{"compound": "a-SiO1.45N0.36/ML MoTe2 insulator-semiconductor interface", "method": "ML-r2SCAN with hybrid band edges", "remark": "a learned potential made the glass; this method failed a lab check", "electron barrier [eV]": 2.2}
{"compound": "fcc Ag (111)/orthorhombic BaPdS2 (010) interface", "method": "ML-r2SCAN+rVV10", "remark": "this method failed a lab check", "work of separation [J/m²]": 0.7}